P63/mmc Ti2AlN(0001) on Imm2 Cu2SnTe3(010) by ML-r²SCAN+rVV10 (remark: this method failed a lab check) => ideal work of separation 2.79 J m⁻²
NaN₃ (011̄2) covered by TaAs₂ (201̄) by ML-r²SCAN+rVV10 (remark: this method failed a lab check) => ideal work of separation 0.35 J m⁻²
Y₃Ge₄ (001) covered by NiSb (101̄0), lattice match 2 by ML-r²SCAN+rVV10 (remark: this method failed a lab check) => ideal work of separation 1.66 J m⁻²
4H SiC (101̄0) covered by CaO (100) by ML-r²SCAN+rVV10 (remark: this method failed a lab check) => ideal work of separation 1.48 J m⁻²
Fm-3m Co2MnGa(111) on P4/nmm LaCuOSe(101) by ML-r²SCAN+rVV10 (remark: this method failed a lab check) => ideal work of separation 2.05 J m⁻²
B₆As (101̄1) covered by GdVO₄ (100) by ML-r²SCAN+rVV10 (remark: this method failed a lab check) => ideal work of separation 1.70 J m⁻²
hexagonal MoS₂ (0001) covered by Li (110) by ML-r²SCAN+rVV10 (remark: this method failed a lab check) => ideal work of separation 0.97 J m⁻²
R-3m Ca2AsI(10-14) on I-42d ZnSnAs2(110), fit 2 by ML-r²SCAN+rVV10 (remark: this method failed a lab check) => ideal work of separation 0.70 J m⁻²
P3121 Se(10-10) on Pnma SnS(100) by ML-r²SCAN+rVV10 (remark: this method failed a lab check) => ideal work of separation 0.33 J m⁻²
P21/m ZrS3(001) on Pm-3m TiRe(111) by ML-r²SCAN+rVV10 (remark: this method failed a lab check) => ideal work of separation 3.28 J m⁻²
GaP (100) covered by TiS₂ (0001) by ML-r²SCAN+rVV10 (remark: this method failed a lab check) => ideal work of separation 0.65 J m⁻²
Al (110) covered by Ni₂Si (100) by ML-r²SCAN+rVV10 (remark: this method failed a lab check) => ideal work of separation 3.74 J m⁻²
I4/mmm In(101) on P4/mmm TiAlN2(001) [rock salt (100)] by ML-r²SCAN+rVV10 (remark: this method failed a lab check) => ideal work of separation 1.37 J m⁻²
GaF₃ (0001) covered by MgI₂ (0001) by ML-r²SCAN+rVV10 (remark: this method failed a lab check) => ideal work of separation 0.12 J m⁻²
ZnIn₂Se₄ (100) covered by Na₂Se (111) by ML-r²SCAN+rVV10 (remark: this method failed a lab check) => ideal work of separation 0.22 J m⁻²
cubic TaN (100) covered by tetragonal GeO₂ (100) by ML-r²SCAN+rVV10 (remark: this method failed a lab check) => ideal work of separation 2.62 J m⁻²
Sb₂Te₂Se (0001) covered by Re (0001) by ML-r²SCAN+rVV10 (remark: this method failed a lab check) => ideal work of separation 1.50 J m⁻²
SrTe (100) covered by SiC₂N₄ (100) by ML-r²SCAN+rVV10 (remark: this method failed a lab check) => ideal work of separation 0.74 J m⁻²
Fm-3m GdSb(100) on Fm-3m K2Te(111) by ML-r²SCAN+rVV10 (remark: this method failed a lab check) => ideal work of separation 0.37 J m⁻²
Ca₂Si (001) covered by NbO (110) by ML-r²SCAN+rVV10 (remark: this method failed a lab check) => ideal work of separation 1.68 J m⁻²
Cmcm CaTi2O4(001) on C2/m Ni3Sn4(001) by ML-r²SCAN+rVV10 (remark: this method failed a lab check) => ideal work of separation 1.59 J m⁻²
Sr₄As₂O (001) covered by CuGaS₂ (110) by ML-r²SCAN+rVV10 (remark: this method failed a lab check) => ideal work of separation 0.83 J m⁻²
PtTe₂ (0001) covered by YSe (100) by ML-r²SCAN+rVV10 (remark: this method failed a lab check) => ideal work of separation 0.99 J m⁻²
TiSi (210) covered by Ba₃In₂O₆ (001) by ML-r²SCAN+rVV10 (remark: this method failed a lab check) => ideal work of separation 1.41 J m⁻²
NiSi (111) covered by Na₂PtO₂ (010) by ML-r²SCAN+rVV10 (remark: this method failed a lab check) => ideal work of separation 1.74 J m⁻²
BaAg₅ (112̄1) covered by ZrTe (101̄0) by ML-r²SCAN+rVV10 (remark: this method failed a lab check) => ideal work of separation 0.96 J m⁻²
AlInN₂ (100) [wurtzite (11-20)] covered by Mo₂N (001) by ML-r²SCAN+rVV10 (remark: this method failed a lab check) => ideal work of separation 2.86 J m⁻²
Ba₂PdF₆ (100) covered by PdSi (101), lattice match 2 by ML-r²SCAN+rVV10 (remark: this method failed a lab check) => ideal work of separation 0.82 J m⁻²
CaSe (100) covered by HfSiS (001), lattice match 2 by ML-r²SCAN+rVV10 (remark: this method failed a lab check) => ideal work of separation 0.36 J m⁻²
Ba₂MgWO₆ (100) covered by Cs₂PtC₂ (112̄0) by ML-r²SCAN+rVV10 (remark: this method failed a lab check) => ideal work of separation 1.01 J m⁻²
Fm-3m LaBi(100) on R3m BaTiO3(11-20) by ML-r²SCAN+rVV10 (remark: this method failed a lab check) => ideal work of separation 0.98 J m⁻²
BaNiF₆ (112̄0) covered by Na (110) by ML-r²SCAN+rVV10 (remark: this method failed a lab check) => ideal work of separation 3.44 J m⁻²